Rough figures, taken from calculations and perturbed at random

Q: What does approximate HSE give for N on O's site next to a vacancy of O in α-Al2O3 (R-3c)?
A: The binding energy (positive if they attract) (N_O(-1) + v_O(0) → N_O–v_O(-1)) is 0.17 eV.

Task: estimate the approximate HSE result for the nitrogen-hydrogen pair (N_{O}–H_{i}) in rutile GeO2.
Answer: binding energy (positive if they attract) (N_O(-1) + H_i(+1) → N_O–H_i(0)) 1.98 eV

Task: estimate the approximate HSE result for the boron-boron pair (B_{Ga}–B_{Ga}) in α-GaN.
Answer: binding energy (positive if they attract) (B_Ga(0) + B_Ga(0) → B_Ga–B_Ga(0)) -0.13 eV

Task: estimate the approximate HSE result for the oxygen-hydrogen pair (O_{N}–H_{i}) in zincblende BN.
Answer: binding energy (positive if they attract) (Fermi level at the valence band's top) -0.69 eV

Q: What does approximate HSE give for the fluorine-hydrogen pair (F_{i}–H_{i}) in baddeleyite-type HfO2 (remark: F_i–H_i can rearrange into a lower defect; the host may rearrange around F_i(0); F_i can rearrange into a lower defect)?
A: The binding energy (positive if they attract) (between neutral defects) is 5.09 eV.

Q: What does approximate HSE give for the hafnium-silicon pair (Hf_{Al}–Si_{Al}) in wurtzite AlN?
A: The binding energy (positive if they attract) (Hf_Al(-1) + Si_Al(+1) + e⁻ → Hf_Al–Si_Al(-1)) is 1.66 eV.

Q: What does approximate HSE give for the magnesium-nitrogen pair (Mg_{Zn}–N_{O}) in InGaZnO4 (P2/m, monoclinic) (chemically ordered alloy)?
A: The binding energy (positive if they attract) (between neutral defects) is -0.22 eV.

Q: What does approximate HSE give for the carbon-vacancy pair (C_{Si}–V_{Si}) in 4H-SiC (remark: C_Si–v_Si can rearrange into a lower defect; v_Si can rearrange into a lower defect)?
A: The binding energy (positive if they attract) (C_Si(0) + v_Si(-3) → C_Si–v_Si(-3)) is 0.45 eV.

Q: What does approximate HSE give for Al on Ga's site next to N on O's site in β-Ga2O3 (C2/m)?
A: The binding energy (positive if they attract) (Al_Ga(0) + N_O(-1) → Al_Ga–N_O(-1)) is -0.04 eV.

Q: What does approximate HSE give for the nitrogen-fluorine pair (N_{Si}–F_{i}) in diamond cubic Si?
A: The binding energy (positive if they attract) (between neutral defects) is 3.02 eV.

Task: estimate the approximate HSE result for the iron-vacancy pair (Fe_{Ti}–V_{O}) in antiferrodistortive SrTiO3 (remark: sensitive to the host's soft mode; the perfect host can distort, which the reference lacks).
Answer: binding energy (positive if they attract) (Fe_Ti(-1) + v_O(+2) → Fe_Ti–v_O(+1)) 0.33 eV

Task: estimate the approximate HSE result for the arsenic-gallium pair (As_{Si}–Ga_{Si}) in zincblende SiGe (chemically ordered alloy) (remark: As_Si–Ga_Si(0) can rearrange into a lower defect).
Answer: binding energy (positive if they attract) (between neutral defects) 1.2 eV

Task: estimate the approximate HSE result for the arsenic-oxygen pair (As_{Ga}–O_{As}) in ZB GaAs.
Answer: binding energy (positive if they attract) (Fermi level at the valence band's top) 0.75 eV

Q: What does approximate HSE give for Hf on Si's site next to N on O's site in α-quartz SiO2 (P3221)?
A: The binding energy (positive if they attract) (Hf_Si(0) + N_O(-1) → Hf_Si–N_O(-1)) is -0.34 eV.

Q: What does approximate HSE give for the boron-boron pair (B_{Si}–B_{Si}) in β-Si3N4 (P6_3/m, hexagonal) (remark: the host may rearrange around B_Si–B_Si(0))?
A: The binding energy (positive if they attract) (between neutral defects) is 1.26 eV.

Task: estimate the approximate HSE result for the tin-hydrogen pair (Sn_{In}–H_{i}) in cubic InP (F-43m, cubic).
Answer: binding energy (positive if they attract) (Fermi level at mid-gap) -0.14 eV

Q: What does approximate HSE give for the vacancy-hydrogen pair (V_{Al}–H_{i}) in rhombohedral perovskite LaAlO3 (remark: the host may rearrange around v_Al–H_i(0))?
A: The binding energy (positive if they attract) (between neutral defects) is 6.4 eV.

Q: What does approximate HSE give for the tantalum-vacancy pair (Ta_{Mo}–V_{S}) in 2H-MoS2 (P6_3/mmc, hexagonal)?
A: The binding energy (positive if they attract) (Fermi level at mid-gap) is -0.15 eV.

Task: estimate the approximate HSE result for the aluminum-vacancy pair (Al_{C}–V_{C}) in diamond (C).
Answer: binding energy (positive if they attract) (Fermi level at the valence band's top) 6.45 eV

Task: estimate the approximate HSE result for the nitrogen-nitrogen pair (N_{O}–N_{O}) in ZrSiO4 (I4_1/amd, tetragonal).
Answer: binding energy (positive if they attract) (between neutral defects) 1.2 eV